Output of a DFT surrogate for materials that may not exist.

ML-DFT-r2SCAN gives amorphous Fe56Co21Te13Si10 (remark: a learned potential made the glass) an average coordination number of 11.3.
ML-r²SCAN+rVV10 gives amorphous C72Si28 at 2.352 g/cm³ (remark: a learned potential made the glass; the potential biases the coordination) an average coordination number of 3.4.
ML-r²SCAN+rVV10 gives amorphous C28Si46H21O5 at 2.405 g/cm³ (remark: a learned potential made the glass; the potential biases the coordination) an average coordination number of 3.8.
ML-DFT-r2SCAN gives a-Zr$_{71}$N$_{16}$B$_{13}$ (remark: a learned potential made the glass) an average coordination number of 11.0.
ML-r²SCAN+rVV10 gives a-Mg$_{61}$C$_{24}$O$_{15}$ (mass density 2.501 g cm⁻³) (remark: a learned potential made the glass; the potential biases the coordination) an average coordination number of 5.9.
ML-r²SCAN+rVV10 predicts that a-Se$_{45}$Ge$_{24}$Te$_{16}$In$_{15}$ (remark: a learned potential made the glass) has an average coordination number of 3.0.
ML-DFT-r2SCAN gives amorphous Fe$_{83}$B$_{13}$Bi$_4$ alloy (remark: a learned potential made the glass) an average coordination number of 12.1.
ML-DFT-r2SCAN gives amorphous Fe79B9N9W3 (remark: a learned potential made the glass) an average coordination number of 11.9.
ML-DFT-r2SCAN predicts that amorphous Mg55Fe36B9 (remark: a learned potential made the glass) has an average coordination number of 11.9.
ML-DFT-r2SCAN predicts that amorphous Co$_{60}$Y$_{17}$Si$_{14}$B$_9$ alloy (remark: a learned potential made the glass) has an average coordination number of 11.6.
ML-r²SCAN+rVV10 gives amorphous Ge50Te34Se16 (remark: a learned potential made the glass) an average coordination number of 3.0.
ML-r²SCAN+rVV10 predicts that a-Ge$_{40}$Te$_{32}$Se$_{21}$S$_7$ (remark: a learned potential made the glass) has an average coordination number of 2.8.
ML-r²SCAN+rVV10 gives a-Te$_{73}$Se$_{15}$Ge$_{12}$ (remark: a learned potential made the glass) an average coordination number of 2.4.
ML-r²SCAN+rVV10 gives amorphous Ge28Y30Ag42 (remark: a learned potential made the glass) an average coordination number of 9.8.
ML-DFT-r2SCAN gives a-B$_{71}$Y$_{18}$Mg$_6$Pd$_5$ (remark: a learned potential made the glass) an average coordination number of 9.7.
ML-r²SCAN+rVV10 predicts that a-Te$_{59}$S$_{22}$Ti$_{19}$ (remark: a learned potential made the glass) has an average coordination number of 3.1.
ML-r²SCAN+rVV10 predicts that amorphous As18Ge8S74 (remark: a learned potential made the glass) has an average coordination number of 2.3.
ML-r²SCAN+rVV10 gives a-Te$_{36}$S$_{35}$Mg$_{29}$ (remark: a learned potential made the glass) an average coordination number of 3.7.
ML-r²SCAN+rVV10 predicts that a-Ge$_{39}$Se$_{37}$Sb$_{24}$ (remark: a learned potential made the glass) has an average coordination number of 3.1.
ML-r²SCAN+rVV10 predicts that a-B$_{43}$N$_{44}$Si$_{13}$ (mass density 2.116 g cm⁻³) (remark: a learned potential made the glass; the potential biases the coordination) has an average coordination number of 3.1.
ML-r²SCAN+rVV10 predicts that a-Te$_{49}$Hf$_{35}$P$_8$Si$_8$ (remark: a learned potential made the glass) has an average coordination number of 5.6.
ML-r²SCAN+rVV10 gives amorphous As32Ge40S28 (remark: a learned potential made the glass) an average coordination number of 3.1.
ML-DFT-r2SCAN predicts that amorphous B$_{25}$Co$_{75}$ alloy (remark: a learned potential made the glass) has an average coordination number of 12.1.
ML-DFT-r2SCAN gives amorphous Co$_{60}$B$_{26}$Fe$_{14}$ alloy (remark: a learned potential made the glass) an average coordination number of 12.1.
ML-r²SCAN+rVV10 predicts that a-Si$_{0.07}$C$_{0.58}$N$_{0.09}$H$_{0.26}$ (mass density 2.322 g cm⁻³) (remark: a learned potential made the glass; the potential biases the coordination) has an average coordination number of 3.3.
ML-r²SCAN+rVV10 predicts that amorphous Si54N26H11C9 at 2.765 g/cm³ (remark: a learned potential made the glass; the potential biases the coordination) has an average coordination number of 3.7.
ML-r²SCAN+rVV10 predicts that a-Si$_{36}$Te$_{30}$Se$_{27}$Sb$_7$ (remark: a learned potential made the glass) has an average coordination number of 2.8.
ML-r²SCAN+rVV10 predicts that amorphous Ge58Te42 (remark: a learned potential made the glass) has an average coordination number of 3.2.
ML-r²SCAN+rVV10 predicts that amorphous Y$_{60}$Nb$_{34}$As$_6$ alloy (remark: a learned potential made the glass) has an average coordination number of 11.8.
ML-r²SCAN+rVV10 predicts that a-C$_{66}$Si$_{34}$ (mass density 2.154 g cm⁻³) (remark: a learned potential made the glass; the potential biases the coordination) has an average coordination number of 3.4.
ML-DFT-r2SCAN gives amorphous Co$_{57}$K$_{29}$W$_{10}$Ta$_4$ alloy (remark: a learned potential made the glass) an average coordination number of 10.2.
ML-r²SCAN+rVV10 predicts that a-Te$_{42}$Ge$_{32}$Sn$_{15}$Sb$_{11}$ (remark: a learned potential made the glass) has an average coordination number of 3.1.